# Output of a DFT surrogate for real and hypothetical materials

Ba0.5Sr0.5HfO3/Sr0.5Pb0.5HfO3 on SrTiO3(001) by an ML model of a dielectric-dependent hybrid+SOC (remark: this method failed a lab check) -> conduction band offset (Sr₀.₅Pb₀.₅HfO₃ relative to Ba₀.₅Sr₀.₅HfO₃) -0.81 eV
junction between PbTiO₃ and CaSn₀.₅Ge₀.₅O₃ grown on KTaO₃(001) by an ML model of a dielectric-dependent hybrid+SOC (remark: this method failed a lab check) -> conduction band offset (CaSn₀.₅Ge₀.₅O₃ relative to PbTiO₃) 0.23 eV
junction between BiGaO₃ and RbSbO₃ grown on SrTiO₃(001) by an ML model of a dielectric-dependent hybrid+SOC (remark: this method failed a lab check) -> conduction band offset (RbSbO₃ relative to BiGaO₃) -2.83 eV
PbHf0.5Ge0.5O3/PbTiO3 on BaSnO3(001) by an ML model of a dielectric-dependent hybrid+SOC (remark: this method failed a lab check) -> conduction band offset (PbTiO₃ relative to PbHf₀.₅Ge₀.₅O₃) -0.66 eV
LaScO3/YGa0.25Lu0.75O3 on Sr0.5Pb0.5ZrO3(001) by an ML model of a dielectric-dependent hybrid+SOC (remark: this method failed a lab check) -> conduction band offset (YGa₀.₂₅Lu₀.₇₅O₃ relative to LaScO₃) -0.06 eV
junction between SrZr₀.₂₅Sn₀.₇₅O₃ and K₀.₅Na₀.₅SbO₃ grown on La₀.₅Bi₀.₅ScO₃(001) by an ML model of a dielectric-dependent hybrid+SOC (remark: this method failed a lab check) -> conduction band offset (K₀.₅Na₀.₅SbO₃ relative to SrZr₀.₂₅Sn₀.₇₅O₃) -3.37 eV
AgTaO3/PbSn0.5Ti0.5O3 on Ba0.5Pb0.5TiO3(001) by an ML model of a dielectric-dependent hybrid+SOC (remark: this method failed a lab check) -> conduction band offset (PbSn₀.₅Ti₀.₅O₃ relative to AgTaO₃) 0.18 eV
junction between BaSn₀.₅Ge₀.₅O₃ and YInO₃ grown on Sr₀.₅Pb₀.₅SnO₃(001) by an ML model of a dielectric-dependent hybrid+SOC (remark: this method failed a lab check) -> conduction band offset (YInO₃ relative to BaSn₀.₅Ge₀.₅O₃) 3.06 eV
junction between β-Al₀.₇₅In₀.₅Ga₀.₇₅O₃ and β-Al₀.₂₅In₀.₂₅Ga₁.₅O₃ grown on β-Al₁.₂₅In₀.₂₅Ga₀.₅O₃(010) by an ML model of a dielectric-dependent hybrid+SOC (remark: this method failed a lab check) -> conduction band offset (β-Al₀.₂₅In₀.₂₅Ga₁.₅O₃ relative to β-Al₀.₇₅In₀.₅Ga₀.₇₅O₃) 0.06 eV
junction between SrZrO₃ and Sr₀.₅Ca₀.₅SnO₃ grown on KNbO₃(001) by an ML model of a dielectric-dependent hybrid+SOC (remark: this method failed a lab check) -> conduction band offset (Sr₀.₅Ca₀.₅SnO₃ relative to SrZrO₃) -1.47 eV
β-Al0.5In0.5GaO3/β-Al0.75Ga1.25O3 on β-Ga2O3(−201) by an ML model of a dielectric-dependent hybrid+SOC (remark: this method failed a lab check) -> conduction band offset (β-Al₀.₇₅Ga₁.₂₅O₃ relative to β-Al₀.₅In₀.₅GaO₃) 0.48 eV
junction between Sr₀.₅Pb₀.₅Zr₀.₂₅Ge₀.₇₅O₃ and PbTiO₃ grown on KTaO₃(001) by an ML model of a dielectric-dependent hybrid+SOC (remark: this method failed a lab check) -> conduction band offset (PbTiO₃ relative to Sr₀.₅Pb₀.₅Zr₀.₂₅Ge₀.₇₅O₃) -0.83 eV
SrSnO3/Ba0.5Sr0.5Hf0.25Ti0.75O3 on YLuO3(001) by an ML model of a dielectric-dependent hybrid+SOC (remark: this method failed a lab check) -> conduction band offset (Ba₀.₅Sr₀.₅Hf₀.₂₅Ti₀.₇₅O₃ relative to SrSnO₃) 0.01 eV
junction between K₀.₅Ag₀.₅NbO₃ and KTaO₃ grown on Sr₀.₅Pb₀.₅HfO₃(001) by an ML model of a dielectric-dependent hybrid+SOC (remark: this method failed a lab check) -> conduction band offset (KTaO₃ relative to K₀.₅Ag₀.₅NbO₃) 0.56 eV
junction between LaInO₃ and K₀.₅Na₀.₅Ta₀.₅Nb₀.₅O₃ grown on SrTiO₃(001) by an ML model of a dielectric-dependent hybrid+SOC (remark: this method failed a lab check) -> conduction band offset (K₀.₅Na₀.₅Ta₀.₅Nb₀.₅O₃ relative to LaInO₃) -1.87 eV
junction between β-(Al₀.₃₇₅Ga₀.₆₂₅)₂O₃ and β-Al₀.₇₅In₀.₂₅GaO₃ grown on β-Al₁.₂₅Ga₀.₇₅O₃(010) by an ML model of a dielectric-dependent hybrid+SOC (remark: this method failed a lab check) -> conduction band offset (β-Al₀.₇₅In₀.₂₅GaO₃ relative to β-Al₀.₇₅Ga₁.₂₅O₃) -0.35 eV
junction between PbZr₀.₂₅Sn₀.₇₅O₃ and PbHfO₃ grown on LaInO₃(001) by an ML model of a dielectric-dependent hybrid+SOC (remark: this method failed a lab check) -> conduction band offset (PbHfO₃ relative to PbZr₀.₂₅Sn₀.₇₅O₃) 0.21 eV
junction between LaAl₀.₅Sc₀.₅O₃ and KTaO₃ grown on LaGaO₃(001) by an ML model of a dielectric-dependent hybrid+SOC (remark: this method failed a lab check) -> conduction band offset (KTaO₃ relative to LaAl₀.₅Sc₀.₅O₃) -2.76 eV
junction between β-Ga₂O₃ and β-(Al₀.₇₅Ga₀.₂₅)₂O₃ grown on β-Al₀.₇₅Ga₁.₂₅O₃(−201) by an ML model of a dielectric-dependent hybrid+SOC (remark: this method failed a lab check) -> conduction band offset (β-Al₁.₅Ga₀.₅O₃ relative to β-Ga₂O₃) 1.26 eV
junction between LaAl₀.₅In₀.₅O₃ and La₀.₅Bi₀.₅Lu₀.₅Y₀.₅O₃ grown on SrHf₀.₂₅Ti₀.₇₅O₃(001) by an ML model of a dielectric-dependent hybrid+SOC (remark: this method failed a lab check) -> conduction band offset (La₀.₅Bi₀.₅Lu₀.₅Y₀.₅O₃ relative to LaAl₀.₅In₀.₅O₃) -1.32 eV
junction between YAl₀.₅Sc₀.₅O₃ and KNb₀.₅Sb₀.₅O₃ grown on KNb₀.₇₅Sb₀.₂₅O₃(001) by an ML model of a dielectric-dependent hybrid+SOC (remark: this method failed a lab check) -> conduction band offset (KNb₀.₅Sb₀.₅O₃ relative to YAl₀.₅Sc₀.₅O₃) -2.22 eV
junction between LaInO₃ and KTa₀.₅Nb₀.₅O₃ grown on SrTiO₃(001) by an ML model of a dielectric-dependent hybrid+SOC (remark: this method failed a lab check) -> conduction band offset (KTa₀.₅Nb₀.₅O₃ relative to LaInO₃) -2.01 eV
junction between Ca₀.₅Pb₀.₅HfO₃ and SrSn₀.₅Ge₀.₅O₃ grown on SrTiO₃(001) by an ML model of a dielectric-dependent hybrid+SOC (remark: this method failed a lab check) -> conduction band offset (SrSn₀.₅Ge₀.₅O₃ relative to Ca₀.₅Pb₀.₅HfO₃) -2.26 eV
junction between NaTaO₃ and CaTiO₃ grown on LSAT(001) by an ML model of a dielectric-dependent hybrid+SOC (remark: this method failed a lab check) -> conduction band offset (CaTiO₃ relative to NaTaO₃) -0.19 eV
junction between PbHfO₃ and SrSn₀.₅Ti₀.₅O₃ grown on SrSnO₃(001) by an ML model of a dielectric-dependent hybrid+SOC (remark: this method failed a lab check) -> conduction band offset (SrSn₀.₅Ti₀.₅O₃ relative to PbHfO₃) 0.51 eV
junction between YInO₃ and PbHfO₃ grown on PbZr₀.₂₅Sn₀.₇₅O₃(001) by an ML model of a dielectric-dependent hybrid+SOC (remark: this method failed a lab check) -> conduction band offset (PbHfO₃ relative to YInO₃) -0.60 eV
junction between KTa₀.₅Sb₀.₅O₃ and AgTaO₃ grown on LaInO₃(001) by an ML model of a dielectric-dependent hybrid+SOC (remark: this method failed a lab check) -> conduction band offset (AgTaO₃ relative to KTa₀.₅Sb₀.₅O₃) -0.41 eV
junction between BaTiO₃ and KTa₀.₅Nb₀.₅O₃ grown on KTaO₃(001) by an ML model of a dielectric-dependent hybrid+SOC (remark: this method failed a lab check) -> conduction band offset (KTa₀.₅Nb₀.₅O₃ relative to BaTiO₃) -0.17 eV
junction between CaSnO₃ and PbSnO₃ grown on PbTiO₃(001) by an ML model of a dielectric-dependent hybrid+SOC (remark: this method failed a lab check) -> conduction band offset (PbSnO₃ relative to CaSnO₃) -0.56 eV
junction between CaHfO₃ and Ca₀.₅Pb₀.₅SnO₃ grown on YScO₃(001) by an ML model of a dielectric-dependent hybrid+SOC (remark: this method failed a lab check) -> conduction band offset (Ca₀.₅Pb₀.₅SnO₃ relative to CaHfO₃) -2.15 eV
LaLuO3/BaZrO3 on LaLu0.75Y0.25O3(001) by an ML model of a dielectric-dependent hybrid+SOC (remark: this method failed a lab check) -> conduction band offset (BaZrO₃ relative to LaLuO₃) -2.09 eV
β-Al0.75Ga1.25O3/β-Al1.25In0.25Ga0.5O3 on β-AlGaO3(001) by an ML model of a dielectric-dependent hybrid+SOC (remark: this method failed a lab check) -> conduction band offset (β-Al₁.₂₅In₀.₂₅Ga₀.₅O₃ relative to β-Al₀.₇₅Ga₁.₂₅O₃) -0.05 eV